Compound	Space group	Case	Theory	Remark	Result
MoCu2Se4	I-42m	copper interstitial (Cu_{i}), at the allowed chemical potentials that minimize its formation energy	ML-r2SCAN+rVV10 with HSE06 band edges	further charges may be stable	formation energy with the Fermi level at midgap 0.6 eV
Fe(AsF6)2	P-1	-	ML-r2SCAN+U+rVV10 and HSE06	-	static relative permittivity 4.4